# Estimates from a network trained on simulations for known or invented materials (not calculations)

With ML-r2SCAN, we obtain for the (001) surface plane of CuSn2Zr in P4/nmm an E_vac − EF of 4.52 eV. Calculations on the (051) surface plane of Co2Os in Immm with ML-r2SCAN yield an E_vac − EF of 4.96 eV.